Estimates, from a fitted model

# ML-estimated energy gap [eV]; ML-estimated thermal conductivity [W m⁻¹ K⁻¹]; ML-estimated melting point [kelvin]; ML-estimated volume per atom [Å³]; ML-estimated highest phonon frequency [cm⁻¹]
Cs0.9Rb0.1IO2F2 is 4.53 0.51 600 20.3 760
Al0.5In0.5As is 1.56 8.0 1367 25.0 360
SbAg5O4 is 1.84 0.80 938 15.41 580
YN0.8C0.2 is 1.18 8.4 2834 14.96 400
Sr2InBiS5 is 2.14 0.81 1312 25.3 330
Te0.96Se0.04O2 is 3.49 1.80 950 14.80 800
Mg4Bi2Br3 is 1.32 1.44 961 28.0 280
BaZnGeSe3.95S0.05 is 2.53 0.93 1233 28.5 330
AlZnCuS3 is 3.14 2.36 1486 18.98 460
LaN5Sn0.1Si2.9 is 4.38 7.1 2102 12.00 1100
Al0.06Ga3.94S5 is 2.91 2.29 1255 22.0 430
ICl2.7F0.3 is 2.28 0.80 327 29.6 460
Tl2In0.4P0.6GaSe4 is 1.73 0.307 830 27.6 410
MgSb2S is 0.89 2.78 1063 25.3 280
PbO0.8Se0.2 is 1.43 1.48 1091 22.2 430
Cd3Tl2Te4 is 1.30 0.50 962 31.5 160
SrZnGeO4 is 4.79 2.41 1710 14.62 830
Ba2YInTe4.7S0.3 is 1.43 0.63 1391 35.0 240
Li2Te0.98Se0.02WO6 is 4.03 1.50 1042 12.27 960
Ga4Ag2S7 is 2.91 1.28 1233 21.4 390
NbS2AgO7 (Cmcm) is 3.00 1.40 898 13.71 1200
Al2S4Sr is 4.96 2.29 1545 23.3 510
Ca0.4Sr0.6MoO4 is 4.35 3.06 1688 13.92 900